Predictions of a model fitted to DFT for known or invented materials (not first-principles results).

compound; functional; remark; electron Schottky barrier [eV]
Cu(100) (Fm-3m) on In2O3(100) (Ia-3); ML-r2SCAN+rVV10 with HSE06 band edges; this method failed a lab check; -0.09
PdTe(10-10) (P6_3/mmc) on ZnGa2O4(110) (Fd-3m); ML-r2SCAN+rVV10 with HSE06 band edges; this method failed a lab check; 1.27
Pnma Ru2Si(001) on I-42m Cu2ZnSiTe4(001); ML-r2SCAN+rVV10 with HSE06 band edges; this method failed a lab check; 0.49
P63/mmc Mg(0001) on F-43m DyNiSb(110); ML-r2SCAN+rVV10 with HSE06 band edges; "this method failed a lab check; 4f levels left out"; 0.14
P63/mmc NbSe2(0001) on P4mm BaTiO3(100); ML-r2SCAN+rVV10 with HSE06 band edges; this method failed a lab check; 2.10
Fm-3m Pt(110) on R-3m Ba2NF(10-14); ML-r2SCAN+rVV10 with HSE06 band edges; this method failed a lab check; 0.78
YNi2(111) (Fd-3m) on Sr3P2O8(0001) (R-3m); ML-r2SCAN+rVV10 with HSE06 band edges; this method failed a lab check; 1.94
TiSe2(0001) (P-3m1) on CuAlS2(101) (I-42d); ML-r2SCAN+rVV10 with HSE06 band edges; this method failed a lab check; 2.25
Pt3Te4(0001) (R-3m) on HfSe3(001) (P2_1/m); ML-r2SCAN+rVV10 with HSE06 band edges; this method failed a lab check; 0.23
HfIr3(111) (Pm-3m) on La2Zr2O7(110) (Fd-3m); ML-r2SCAN+rVV10 with HSE06 band edges; this method failed a lab check; 2.15
Pm-3m CoAl(110) on I-42m Cu2CdGeTe4(001); ML-r2SCAN+rVV10 with HSE06 band edges; this method failed a lab check; 0.25
Pt(100) (Fm-3m) on Al4CO4(010) (Cmc2_1), coincidence cell 2; ML-r2SCAN+rVV10 with HSE06 band edges; this method failed a lab check; 2.58
Fm-3m Ni(100) on P42/mnm ZnF2(100); ML-r2SCAN+rVV10 with HSE06 band edges; this method failed a lab check; 1.86
Pt(111) (Fm-3m) on Sb2Se3(100) (Pnma); ML-r2SCAN+rVV10 with HSE06 band edges; this method failed a lab check; 0.77
I4/mmm SrGa4(112) on P63/mmc K3Sb(10-11); ML-r2SCAN+rVV10 with HSE06 band edges; this method failed a lab check; -0.03
Pt(100) (Fm-3m) on BaCO3(100) (Pnma); ML-r2SCAN+rVV10 with HSE06 band edges; this method failed a lab check; 3.73
Ta4AlC3(0001) (P6_3/mmc) on Au2O3(110) (Fdd2); ML-r2SCAN+rVV10 with HSE06 band edges; this method failed a lab check; 1.31
TaP(001) (I4_1md) on Zn2V2O7(111) (C2/m); ML-r2SCAN+rVV10 with HSE06 band edges; this method failed a lab check; 0.35
ScS(100) (Fm-3m) on SrO(100) (Fm-3m), coincidence cell 2; ML-r2SCAN+rVV10 with HSE06 band edges; this method failed a lab check; 0.74
Zr2Ni(110) (I4/mcm) on SrN2O6(111) (Pa-3); ML-r2SCAN+rVV10 with HSE06 band edges; this method failed a lab check; 0.89
Cr3C2(001) (Pnma) on GeS(010) (Cmcm); ML-r2SCAN+rVV10 with HSE06 band edges; this method failed a lab check; 0.27
TiSi2(010) (Cmcm) on BiTaO4(010) (Pnna); ML-r2SCAN+rVV10 with HSE06 band edges; this method failed a lab check; 1.16
NbN(10-10) (P-6m2) on La2O2Te(103) (I4/mmm); ML-r2SCAN+rVV10 with HSE06 band edges; this method failed a lab check; 2.31
HoHg(110) (Pm-3m) on Ba2HfS4(001) (I4/mmm); ML-r2SCAN+rVV10 with HSE06 band edges; "this method failed a lab check; 4f levels left out"; -0.91